Formula & Space group & Case & Method & Result \\
\hline
NaHfTi6N8 & Fm-3m & (111) surface & ML-r2SCAN meta-GGA & surface energy 2.2 J/m² \\
Ni₆W & C2/m, monoclinic & - & ML-r2SCAN meta-GGA & formation energy 0.0 eV per atom \\
Ca₂MgMn₂O₈Zn₂ & P1̄, triclinic & - & ML-r²SCAN+U, with HSE06's ε∞ & static dielectric constant 13 \\
tetraarsenic tetrasulfide (As₄S₄) & P2₁/c, monoclinic & (001) face & ML-r²SCAN+rVV10 & ionization energy 5.8 eV \\